Machine-learning estimates, not calculations

1. 4H-SiC, nearest-neighbor pair of a F_i interstitial and a potassium atom occupying a carbon site: surrogate HSE06 (remark: shallow levels aren't counted) energy of the +4/+3 transition above the valence band top 0.06 eV
2. wurtzite BeO in P63mc, La at a Be site next to N in place of one O atom: ML-HSE06 (remark: shallow levels aren't counted) +1/0 level, VBM-referenced 2.4 eV
3. θ-Al2O3, Hf_Al-W_Al complex: ML-estimated HSE06 charge-conserving binding energy for Hf_Al(0) + W_Al(0) → Hf_Al–W_Al(0) 0.99 eV
4. sphalerite ZnSe, C on Se's site next to interstitial C: estimated HSE06 binding energy associated with C_Se(0) + C_i(+2) → C_Se–C_i(+2) 2.71 eV
5. β-Ga2O3, As on O's site next to Be on Ga's site: ML-HSE06 (remark: shallow levels aren't counted) ε(+4/+2) above the valence band maximum 1.64 eV
6. BAs in F-43m, vanadium migration by the interstitial mechanism, zinc-blende, charge +2: estimated r2SCAN migration barrier 2.73 eV
7. ZrO2, As in interstitial configuration in the -1 charge state, tetragonal: estimated r2SCAN kinetic barrier to long-range diffusion 0.92 eV
8. bixbyite In2O3, S_O-Zr_In complex: estimated HSE06 pair binding energy at total charge +1 -0.25 eV
9. α-GaN, iron at a gallium site beside arsenic on the gallium site: ML-predicted HSE06 charge-conserving binding energy for As_Ga(+2) + Fe_Ga(0) → As_Ga–Fe_Ga(+2) 0.05 eV
10. diamond cubic Si in Fd-3m, interstitial Si next to interstitial vanadium (V, which isn't a vacancy): estimated HSE06 hybrid DFT binding energy (positive if they attract) (Fermi level at mid-gap) 2.08 eV
11. wurtzite AlN, Sn_Al-Cl_i complex: ML-HSE06 binding energy (positive if they attract) (Sn_Al(+1) + Cl_i(+1) → Sn_Al–Cl_i(+2)) -0.6 eV
12. crystalline InGaZnO4, with Ga and Zn ordered in rows, N_O substitutional defect next to B on the In sublattice: surrogate HSE06 binding energy (positive if they attract) (B_In(0) + N_O(0) → B_In–N_O(0)) 0.27 eV
13. TiO2 in P42/mnm, interstitial As diffusion, rutile, charge +3: ML-r2SCAN rate-limiting migration barrier 1.14 eV
14. ZnO in P63mc, vacancy-mediated Ga_O (V_O partner) in charge state +1, wurtzite: ML-r2SCAN migration barrier 2.16 eV
15. alpha-quartz SiO2, extra, interstitial O atom beside F in place of one O atom: ML-HSE06 fixed-charge binding energy (q = +1) 0.71 eV
16. SnO, Ti_int^+2, tetragonal: ML-r2SCAN migration energy 1.05 eV
17. α-Ge, In on Ge's site next to Zr on Ge's site: surrogate HSE06 binding energy (positive if they attract) (In_Ge(-1) + Zr_Ge(0) → In_Ge–Zr_Ge(-1)) -0.07 eV
18. BN in P63/mmc, Cu migration by the interstitial mechanism, hexagonal, charge -1: estimated r2SCAN migration barrier 0.12 eV
19. monoclinic HfO2, K on Hf's site next to interstitial Li: ML-predicted HSE06 binding energy (positive if they attract) (K_Hf(+1) + Li_i(+1) → K_Hf–Li_i(+2)) 0.14 eV
20. rutile SnO2, S at a site normally held by O as a nearest neighbour of Ca on the Sn sublattice: estimated HSE06 binding energy for Ca_Sn(0) + S_O(+4) → Ca_Sn–S_O(+4) 4.8 eV
21. rutile GeO2 in P42/mnm, nearest-neighbor pair of Ta replacing a Ge atom and Sr substituting for Ge: estimated HSE06 binding energy of the neutral pair 3.45 eV
22. CuAu-I ordered InGaAs2 in P-4m2, first-neighbour pair formed by the H interstitial and Ge on the In sublattice, an ordered alloy: ML-predicted HSE06 (remark: shallow levels aren't counted) transition level above valence band (+2/0) 0.43 eV
23. Hf0.5Zr0.5O2 in hafnia's polar orthorhombic form, with Hf and Zr in alternate (001) planes, Ta-on-Zr substitution with a single Si atom replacing Hf as its nearest neighbour: estimated HSE06 (remark: shallow levels aren't counted) position of the +1/-1 level above the VBM 4.78 eV
24. zinc-blende GaAs, Cl atom occupying an As site paired with substitutional La on the Ga sublattice: ML-predicted HSE06 reaction energy gain for Cl_As(0) + La_Ga(0) → Cl_As–La_Ga(0) 0.71 eV
25. CdTe in F-43m, interstitial Zr diffusion, zinc-blende, charge +4: ML-r2SCAN rate-limiting migration barrier 1.55 eV
26. zinc-blende ZnTe, interstitial Sb atom with charge 0: estimated r2SCAN migration energy 0.6 eV
27. zinc-blende GaP, nearest-neighbour pair of a single Sr atom replacing Ga and one Si atom in place of a host P atom: estimated HSE06 pair binding energy for a Fermi level at the conduction band's bottom -0.67 eV
28. CoSi2, Ni_Si–V_Si complex, fluorite-type: ML-r2SCAN kinetic barrier to long-range diffusion 1.75 eV
29. hexagonal La2O3, complex of substitutional Cd on the La sublattice and a Fe interstitial: surrogate HSE06 pair binding energy at total charge -3 0.78 eV
30. bulk 2H-MoS2, P on S's site next to Sn on Mo's site: ML-HSE06 binding energy of the -3 complex -0.88 eV
31. bixbyite Sc2O3, O_i defect adjacent to a single Sn atom replacing Sc: ML-estimated HSE06 binding energy in the neutral charge state 2.21 eV
32. SiGe, ordered as zinc blende (the real alloy is random), H_i defect directly beside the La_Ge substitutional defect: ML-HSE06 defect-pair binding energy for La_Ge(0) + H_i(-1) → La_Ge–H_i(-1) 0.68 eV